Machine-learning estimates, not calculations

Calculations on Mg(0001) on MoSi2(110) (molybdenum disilicide structure) with surrogate r2SCAN+rVV10 (remark: this method has passed no lab check, and failed one on pairs that react) yield an interface separation energy of 1.96 J/m2.
With surrogate r2SCAN+rVV10, we obtain for antiperovskite Ti3InN (111) on an orthorhombic Nb2C (201) substrate a work of separation per unit area of 4.22 J/m2.
Calculations on cubic NiAl (110) on a trigonal Li2ZrF6 (10-11) substrate with surrogate r2SCAN+rVV10 (remark: this method failed a lab check: work of separation) yield a work of separation per unit area of 0.27 J/m2.
With surrogate r2SCAN+rVV10, we obtain for orthorhombic Ti3B4 (001) on a β′-TaRu (111) substrate a work of separation per unit area of 4.16 J/m2.
With surrogate r2SCAN+rVV10, we obtain for zircon-type CaCrO4 (100) on a wurtz-stannite Cu2MgSiS4 (010) substrate a work of separation per unit area of 0.64 J/m2.
With surrogate r2SCAN+rVV10, we obtain for rock-salt ThP (100) on a hexagonal Ru (10-11) substrate a work of separation per unit area of 3.46 J/m2.
With surrogate r2SCAN+rVV10, we obtain for fcc Co (110) on a bcc Li (100) substrate a work of separation per unit area of 2.37 J/m2.
With surrogate r2SCAN+rVV10, we obtain for hexagonal Pd2Ge (10-10) on a hexagonal Hf (10-10) substrate a work of separation per unit area of 4.2 J/m2.
With surrogate r2SCAN+rVV10, we obtain for ε-GaSe (0001) on a chalcopyrite MgGeP2 (101) substrate a work of separation per unit area of 0.28 J/m2.
With surrogate r2SCAN+rVV10, we obtain for palmierite-type Sr3V2O8 (01-15) on a rhombohedral Sr3P2O8 (01-12) substrate a work of separation per unit area of 0.92 J/m2.
Calculations on orthorhombic SnS (100) on a monoclinic V2O5 (001) substrate with surrogate r2SCAN+rVV10 yield a work of separation per unit area of 0.48 J/m2.
With surrogate r2SCAN+rVV10, we obtain for cubic Si (110) on a tetragonal CuBSe2 (101) substrate a work of separation per unit area of 1.78 J/m2.
Calculations on Cmce Ga(111) on Immm CsO(011) with surrogate r2SCAN+rVV10 (remark: this method failed a lab check: work of separation) yield a work of separation per unit area of 0.42 J/m2.
Calculations on Pnma ZrGe(010) on Fm-3m Cu(111) with surrogate r2SCAN+rVV10 yield a work of separation per unit area of 2.82 J/m2.
Calculations on Ir(001) on MoN(10−11) (δ-MoN structure) with surrogate r2SCAN+rVV10 (remark: this method has passed no lab check, and failed one on pairs that react) yield an interface separation energy of 4.57 J/m2.
With surrogate r2SCAN+rVV10, we obtain for Pm-3m HoHg(110) on I-42m Ag2BaGeS4(110) (remark: this method failed a lab check: work of separation) a work of separation per unit area of 2.03 J/m2.
Calculations on orthorhombic LaGaO3 (001) on a cubic CsBr (110) substrate with surrogate r2SCAN+rVV10 yield a work of separation per unit area of 0.48 J/m2.
With surrogate r2SCAN+rVV10, we obtain for Immm V3B4(110) on Im-3m Cr(110) a work of separation per unit area of 4.37 J/m2.
Calculations on hexagonal Ti2AlC (0001) on a Mn5Si3-type Y5Si3 (0001) substrate with surrogate r2SCAN+rVV10 yield a work of separation per unit area of 3.13 J/m2.
With surrogate r2SCAN+rVV10, we obtain for cubic TmAu (111) on a zinc-blende ZnTe (111)B substrate (remark: this method failed a lab check: work of separation) a work of separation per unit area of 1.71 J/m2.
With surrogate r2SCAN+rVV10, we obtain for the Sc (0001)–LaScO3 (001) interface (remark: this method failed a lab check: a work of adhesion's change between two substrates) an interface separation energy of 2.15 J/m2.
With surrogate r2SCAN+rVV10, we obtain for pyrite-type PdAs2 (110) on a cubic LuPd (110) substrate a work of separation per unit area of 2.66 J/m2.
Calculations on fcc Al (100) on a cubic RbMnF3 (100) substrate with surrogate r2SCAN+rVV10 (remark: this method failed a lab check: work of separation) yield a work of separation per unit area of 0.88 J/m2.
With surrogate r2SCAN+rVV10, we obtain for tetragonal Hf3Ge2 (111) on a MAX-phase Ti2AlN (0001) substrate a work of separation per unit area of 3.98 J/m2.